crystal & theory & remark & work of separation [J/m²] \\
\hline
Au(001)/ZrC(110) stack & ML-r2SCAN+rVV10 & this method failed a lab check & 3.02 \\
Pd(111) on Ta2Si(112) (CuAl2 structure) & ML-r2SCAN+rVV10 & this method failed a lab check & 4.83 \\
Co(0001) on S-ended Ti2SC(0001) (211 MAX structure) & ML-r2SCAN+rVV10 & this method failed a lab check & 2.41 \\
Cu(001)/Y$_2$SiO$_5$(001) stack & ML-r2SCAN+rVV10 & this method failed a lab check & 1.00 \\
Rh(001)/W$_2$C(101) stack & ML-r2SCAN+rVV10 & this method failed a lab check & 4.94 \\
Bi(0001) on LiYF4(101) (scheelite structure) & ML-r2SCAN+rVV10 & this method failed a lab check & 0.20 \\
Ir(111)/B-terminated Ta$_2$B(001) stack & ML-r2SCAN+rVV10 & this method failed a lab check & 5.40 \\
Pd(111)/C-terminated Ti$_3$AlC(001) stack & ML-r2SCAN+rVV10 & this method failed a lab check & 4.39 \\
Cu(111) on Si3N4(10−10) (β-silicon nitride structure) & ML-r2SCAN+rVV10 & this method failed a lab check & 1.94 \\
Mo(110)/ScPO$_4$(100) stack & ML-r2SCAN+rVV10 & this method failed a lab check & 1.06 \\
Pt(111)/WSi$_2$(001) stack & ML-r2SCAN+rVV10 & this method failed a lab check & 4.84 \\
Ag(001)/Li-terminated LiAlO$_2$(101) stack & ML-r2SCAN+rVV10 & this method failed a lab check & 0.55 \\
Sb(0001) on NbC(110) (rock salt structure) & ML-r2SCAN+rVV10 & this method failed a lab check & 1.71 \\
Co(0001) on LiCl(001) (rock salt structure) & ML-r2SCAN+rVV10 & this method failed a lab check & 0.43 \\
Bi(0001) on ZrSi2(111) (C49 structure) & ML-r2SCAN+rVV10 & this method failed a lab check & 0.68 \\
Sc(0001)/Si$_2$N$_2$O(010) stack & ML-r2SCAN+rVV10 & this method failed a lab check & 3.38 \\
Pt(111)/layered boron nitride-type BN(0001) stack & ML-r2SCAN+rVV10 & this method failed a lab check & 0.56 \\
TiN(001) on BaO(001) (rock salt structure) & ML-r2SCAN+rVV10 & this method failed a lab check & 0.73 \\
Mo(110)/LiTaO$_3$(11−20) stack & ML-r2SCAN+rVV10 & this method failed a lab check & 2.17 \\
Al(111) on Ni2Si(101) (Co2Si structure) & ML-r2SCAN+rVV10 & this method failed a lab check & 3.14 \\
Pd(111)/Si-terminated Mo$_3$Si(110) stack & ML-r2SCAN+rVV10 & this method failed a lab check & 4.12 \\
NiAl(110)/LiGaO$_2$(010) stack & ML-r2SCAN+rVV10 & this method failed a lab check & 1.43 \\
Rh(111) on V-ended V3Si(001) (A15 structure) & ML-r2SCAN+rVV10 & this method failed a lab check & 5.31 \\
Pt(001)/NbO(110) stack & ML-r2SCAN+rVV10 & this method failed a lab check & 4.19 \\
Ga(010) on Al-ended Ti2AlC(0001) (211 MAX structure) & ML-r2SCAN+rVV10 & this method failed a lab check & 2.06 \\
Ni(001)/NiSi(210) stack & ML-r2SCAN+rVV10 & this method failed a lab check & 4.06 \\
In(101)/PbWO$_4$(001) stack & ML-r2SCAN+rVV10 & this method failed a lab check & 0.39 \\
Rh(001)/VC(110) stack & ML-r2SCAN+rVV10 & this method failed a lab check & 5.34 \\
Zr(0001)/V$_2$O$_5$(001) stack & ML-r2SCAN+rVV10 & this method failed a lab check & 4.69 \\
CuZn(110) on Mo2B(101) (CuAl2 structure) & ML-r2SCAN+rVV10 & this method failed a lab check & 3.64 \\
Ta(110)/Pd$_2$Si(0001) stack & ML-r2SCAN+rVV10 & this method failed a lab check & 3.89 \\
Y(0001) on Ni2B(101) (CuAl2 structure) & ML-r2SCAN+rVV10 & this method failed a lab check & 4.01 \\